# Approximate values from a learned model for possibly hypothetical materials

Compound	Symmetry	Method	Highest plasma frequency [eV]
Sc<sub>3</sub>PIr<sub>2</sub>ZnSn<sub>2</sub>	Amm2	ML-r2SCAN meta-GGA	4.5
YNi<sub>4</sub>	C2/c	ML-r2SCAN meta-GGA	3.2
Mn<sub>9</sub>La<sub>2</sub>Te	Cmmm	ML-r2SCAN meta-GGA	2.1
RhIn<sub>5</sub>Te<sub>12</sub>	C2/m	ML-r²SCAN+rVV10	1.7
PtPd<sub>6</sub>Fe<sub>5</sub>	Immm	ML-r2SCAN meta-GGA	5.5
In<sub>2</sub>Al<sub>4</sub>Ca<sub>11</sub>	P6<sub>3</sub>/mmc	ML-r2SCAN meta-GGA	1.8
AgCuYLa	P4mm	ML-r2SCAN meta-GGA	4.7
Rh<sub>3</sub>Ni<sub>5</sub>Tc<sub>2</sub>Sc<sub>10</sub>	Cmmm	ML-r2SCAN meta-GGA	4.2
BiSc<sub>4</sub>Sb<sub>2</sub>P	P2/m	ML-r²SCAN+rVV10	2.6
Nb2FeGe2	C2/m	ML-r2SCAN meta-GGA	2.0
Rh2GaB2	I4/mmm	ML-r2SCAN meta-GGA	5.4
Rh<sub>5</sub>LaCaAs<sub>2</sub>	P4/mmm	ML-r2SCAN meta-GGA	4.0
PtLaSr<sub>2</sub>O<sub>6</sub>	P2<sub>1</sub>/c	ML-r2SCAN meta-GGA	0.9
VAu<sub>2</sub>Ag<sub>2</sub>	Cmc2<sub>1</sub>	ML-r2SCAN meta-GGA	3.8
Ca<sub>2</sub>In<sub>9</sub>Ge<sub>3</sub>Pt<sub>4</sub>	Pm	ML-r2SCAN meta-GGA	4.6
AuLa<sub>2</sub>Sb<sub>4</sub>	P-4m2	ML-r²SCAN+rVV10	5.4
Ti5Ag4Rh	P4/mmm	ML-r2SCAN meta-GGA	4.4
Al<sub>3</sub>Pd<sub>4</sub>	I4/mmm	ML-r2SCAN meta-GGA	7.1
Ta<sub>3</sub>GaCa<sub>4</sub>	Pmm2	ML-r2SCAN meta-GGA	3.6
Sr2Ni4HgGe3	P-4m2	ML-r2SCAN meta-GGA	4.7
HoSbCu	Pnma	ML-r2SCAN meta-GGA	4.0
NiFe<sub>2</sub>Ga	P1	ML-r2SCAN meta-GGA	4.3
In<sub>5</sub>MnLa	P-42m	ML-r2SCAN meta-GGA	4.0
ZnIrLa<sub>3</sub>	Fmmm	ML-r2SCAN meta-GGA	3.0